Estimated by a model fitted to DFT

- cubic Y2O3 in Ia-3, Mn on Y's site next to a vacancy of O: estimated HSE06 hybrid DFT Eb for Mn_Y′′ + V_O^× -> (Mn_Y-V_O)′′ (isolated defects minus complex) 0.74 eV
- monoclinic indium gallium zinc oxide in P2/m, no. 10, lanthanum-silver pair (LaIn–AgGa), ordered alloy phase: estimated HSE06 hybrid DFT (remark: shallow levels aren't counted) (0/+) thermodynamic transition level below the conduction band edge 2.51 eV
- monoclinic zirconium(IV) oxide in P2_1/c, no. 14, chromium-zinc pair (Cr_i–Zn_Zr): estimated HSE06 hybrid DFT Eb for Zn_Zr′′ + Cr_i^•• -> (Zn_Zr-Cr_i)^× (isolated defects minus complex) 1.87 eV
- 4H-carborundum, antimony-aluminum pair (SbC–AlC): estimated HSE06 hybrid DFT Eb for n-type limit, EF = Ec (isolated defects minus complex) 0.41 eV
- c-diindium trioxide, oxygen-nickel pair (O_i–Ni_i): ML-predicted HSE06 hybrid DFT (remark: shallow levels aren't counted) (0/2+) thermodynamic transition level above the valence band edge 1.61 eV
- diamond cubic Si in Fd-3m, interstitial Cr next to interstitial F: ML-HSE06 hybrid DFT (remark: shallow levels aren't counted) (0/2+) thermodynamic transition level below the conduction band edge 0.9 eV
- Sc2O3 in Ia-3, Co migration by the interstitial mechanism, bixbyite, charge +3: surrogate r2SCAN meta-GGA migration barrier 2.08 eV
- rutile GeO2 in P42/mnm, Ag on Ge's site next to As on Ge's site: ML-predicted HSE06 hybrid DFT Eb for neutral defects (isolated defects minus complex) 3.56 eV